Approximate values from a learned model for materials that may not exist (not calculations):

We ran ML-r²SCAN+rVV10 with HSE06 band edges on the interface between ruthenium(0001) and strontium stannate (001) and found that its electron barrier height is 0.33 eV.
When tungsten mononitride (10-12)/vanadium pentoxide (001) is calculated with ML-r²SCAN+rVV10 with HSE06 band edges (remark: this method failed a lab check), the electron barrier height is 0.27 eV.